ZnGd2CaO5(110) surface (Pna21, no. 33) by ML-DFT-r2SCAN => r²SCAN ΔE_ads(H) 0.08 eV
Sn2Ga2O5 (C2/c, no. 15) by ML-r²SCAN+rVV10 => modulus of rigidity 26.2 GPa
amorphous Al-Hf-O-N (cation ratio Al:Hf = 51:49, N/(N+O) = 0.23) by ML-r²SCAN with HSE06's shift (remark: a learned potential made the glass; this method failed a lab check) => estimated Tauc gap 4.22 eV
ZnKPS4 (P21/c, no. 14) by ML-DFT-r2SCAN => estimated bandgap 3.10 eV
amorphous La-Al-Zr-O-N (cation ratio La:Al:Zr = 44:38:18, N/(N+O) = 0.4) by ML-DFT-r2SCAN (remark: a learned potential made the glass) => zero-frequency dielectric constant 21.3
BiCaNb (I4/mmm, no. 139) by ML-DFT-r2SCAN => estimated bandgap 0.00 eV
Ga4As3P (P-43m, no. 215), Si(Ga), in the growth environment that most promotes this defect by ML-r²SCAN with HSE06 band edges (remark: further charges may be stable) => defect formation enthalpy with the Fermi energy at midgap 0.40 eV
film of cubic HfC(100) on orthorhombic GeAsSe(001) by ML-r²SCAN+rVV10 (remark: this method failed a lab check) => interfacial work of separation 0.55 J/m2
P21/c MoO2(10-1) on Pnma CsPbBr3(010), fit 2 by ML-r²SCAN+rVV10 with HSE06 band edges (remark: this method failed a lab check) => n-type Schottky barrier height 1.05 eV
Ca5Si3 on c-BN(001) by ML-r²SCAN with HSE06 band edges (remark: this method failed a lab check) => n-type Schottky barrier height 3.26 eV
MoScN2 (P63/mmc, no. 194) by ML-DFT-r2SCAN => estimated bandgap 0.00 eV
film of cubic Ta(111) on cubic GaAs(111)A, coincidence cell 4 by ML-r²SCAN+rVV10 (remark: this method failed a lab check) => interfacial work of separation 3.39 J/m2
La3S4 on Si(111), with segregated B by ML-r²SCAN with HSE06 band edges (remark: this method failed a lab check) => n-type Schottky barrier height 0.37 eV
CrCsH2F6 (C2/c, no. 15) by ML-r²SCAN+U+rVV10 => electron effective mass 19.5 m_e
InMgPTe (Pmn21, no. 31) by ML-HSE06 with spin-orbit coupling where it matters, averaged at 300 K, over all directions => ⟨m_h*⟩ (HSE06) 0.54 m_e
Au2Co2Th7Hf7N2 (Cmc21, no. 36) by ML-DFT-r2SCAN => ω_p 2.13 eV
VNbTa18O50 (I-4, no. 82) by ML-DFT-r2SCAN => E_form -3.10 eV per atom
Ta6V2Ti(10-11) surface (P-31m, no. 162) by ML-DFT-r2SCAN => WF 3.83 eV
amorphous indium magnesium barium oxide (Mg/(In+Mg+Ba) = 0.16, Ba/(In+Mg+Ba) = 0.05) by ML-r²SCAN with HSE06's shift (remark: a learned potential made the glass; this method failed a lab check) => estimated Tauc gap 2.23 eV
Zr2Mn7Be2FeNO13 (Pbca) by ML-r²SCAN+U => modulus of rigidity 64 GPa
amorphous Hf–Se (48 at.% Hf and 52 at.% Se) by ML-DFT-r2SCAN (remark: a learned potential made the glass) => zero-frequency dielectric constant 18.2
In0.1875Al0.125Ga0.6875As/In0.4375Al0.0625Ga0.5P on GaAs(001) by ML-HSE06 with spin–orbit coupling (remark: this method failed a lab check) => valence band step from In0.4375Al0.0625Ga0.5P to In0.1875Al0.125Ga0.6875As 0.51 eV
NiSnSb2 (Immm) by ML-DFT-PBEsol => modulus of rigidity 37.6 GPa
AlIn5O4 (R-3m, no. 166) by ML-DFT-r2SCAN => E_form -1.50 eV per atom
IrTe2/1L-MoSi2N4 by ML-r²SCAN+rVV10 with HSE06 band edges (remark: this method failed a lab check) => n-type Schottky barrier height 1.37 eV
AgTa3Rb2K6O24 (I-42m, no. 121) by ML-DFT-r2SCAN => mean κ_lat at 300 K with no phonon–isotope scattering (r2SCAN phonon BTE) 0.70 W/(m K)
amorphous AlLaSiYOx (Al:La:Si:Y = 63:16:14:7) by an ML model of a learned potential => density ρ 3.68 g cm⁻³
AlH2SBr3 (P21, no. 4) by ML-r²SCAN+rVV10 => electron effective mass 0.54 m_e
IrO2(110)/1L-MoSSe (Se side down) by ML-r²SCAN+rVV10 => unrelaxed work of separation W_sep 0.49 J/m2
Mn3V3As2 (Ia-3d, no. 230) by ML-r²SCAN, quasi-harmonic to first order => mean linear thermal expansion coefficient at 300 K from r2SCAN 14.4 ppm/K
Ac2H4Po (R-3m) by ML-DFT-r2SCAN => hole mass 0.79 m_e
Ag2In2SeS3 (C2), Se vacancy, in the growth that favours it most by ML-r²SCAN with HSE06 band edges (remark: further charges may be stable) => defect formation enthalpy with the Fermi energy at midgap 1.64 eV